Estimates, from a fitted model

Thanks — so Nb0.9Si0.1Se2 (R3m, rhombohedral) has an ML-estimated energy gap of 0.77 eV, right?
Thanks — so Lu0.2Pr0.8VS4 (space group I4_1/amd, tetragonal) has an ML-estimated lattice constant a of 10.47 Å, right?
Thanks — so CsEr2Li2.55Na0.45S5 has an ML-estimated energy gap of 3.0 eV, right?
Thanks — so Ca2Co0.9Sb0.1O4 (space group I4/mmm) has an ML-estimated lattice constant a of 5.223 Å, right?
Thanks — so AgNa2PS4 has an ML-estimated energy gap of 3.0 eV, right?
Thanks — so Cu0.2Tl0.8InTe2 (I-42d, tetragonal) has an ML-estimated energy gap of 2.2 eV, right?
Thanks — so C3Cl6CrLuO6 has an ML-estimated energy gap of 4.2 eV, right?
Thanks — so Na2CdBr4 has an ML-estimated Debye temperature θ_D of 149 K, right?